# Output of a DFT surrogate (not calculations)

crystal & symmetry & theory & conduction band spin splitting parameter α_c [eV Å] \\
\hline
K5TcO6 & C2/m & ML-r2SCAN+SOC & 0.0000 \\
Zn2Si5O12 & P1 & ML-r2SCAN+SOC & 0.0248 \\
NaAcOS & P-1 & ML-r2SCAN+SOC & 0.0000 \\
Ag2Sr7Al6F34 & C2/m & ML-r2SCAN+SOC & 0.0000 \\